formula; functional; electron Schottky barrier [eV]
lead(111) on Hf-terminated strontium hafnate (010); ML-r2SCAN+rVV10 with HSE06 band edges; 2.5
iridium(111) on yttrium disilicate (111); ML-r2SCAN+rVV10 with HSE06 band edges; 3.0
antimony(0001) on Zr-terminated calcium zirconate (010); ML-r2SCAN+rVV10 with HSE06 band edges; 3.0
tantalum(110) on corundum-structured gallium oxide (0001); ML-r2SCAN+rVV10 with HSE06 band edges; 0.6
chromium(110) on potassium bromide (001); ML-r2SCAN+rVV10 with HSE06 band edges; 1.4
copper(001) on BaO-terminated barium titanate (001); ML-r2SCAN+rVV10 with HSE06 band edges; 2.1
Pt₃Sn(111) on disilicon dinitride oxide (110); ML-r2SCAN+rVV10 with HSE06 band edges; 4.7
Sb(0001) on Li3PO4(110) (lithiophosphate structure); ML-r2SCAN+rVV10 with HSE06 band edges; 5.3
indium(101) on Ti-terminated lead titanate (100); ML-r2SCAN+rVV10 with HSE06 band edges; 0.6
Ga(010) on LaScO3(001) (orthorhombic perovskite structure); ML-r2SCAN+rVV10 with HSE06 band edges; 2.2
gallium(010) on yttrium fluoride (111); ML-r2SCAN+rVV10 with HSE06 band edges; 4.1
Y(0001) on ThO2(110) (fluorite structure); ML-r2SCAN+rVV10 with HSE06 band edges; 1.5